{"formula": "Ti2Te3S", "sg": "Pm", "xc": "ML-DFT (r2SCAN)", "mean sound speed [km/s]": 2.07}